Estimates, from a fitted model

For each compound: ML-estimated fundamental band gap [eV]; ML-estimated shear modulus [GPa]
ordered Cs0.5Li0.5GaTe2 1.72 10.1
Mg5AuP8 1.20 38.1
EuAsSe 1.11 29.4
Ba1.1Sr0.9BeMoO6 2.78 56
BaCuCl4O12 3.14 10.7
K0.08Cs0.92Br 6.94 8.1
W3HfAg2O12 3.16 39.2
chalcopyrite SnBeP2 1.63 51
SrCdSiS3.4O0.6 3.66 23.1
ZnEr2S4 2.84 30.0
SbTe2 0.32 16.0
Si3Sb4 0.68 21.0
LaK3As2S8 2.42 9.6
LuScCo2O6 1.42 102
ZrNa2HF7 8.29 18.3
Ti10Ba11O31 3.25 69
Ba5Ir1.99Ge0.01O9 0.33 46.7
In2Sn0.9Nb0.1Te3 0.65 15.7
Rb2SnBr3Cl2.9F0.1 3.13 6.5
Ga4Ba5Te4S7 2.18 18.4
K0.39Na0.61SmP2S6 2.76 15.8
AgGa0.94Al0.06Se2 1.83 17.6
Cs2.4Rb1.6BiAs3Se7 1.20 8.7
La4FeSb2Te10 0.20 22.7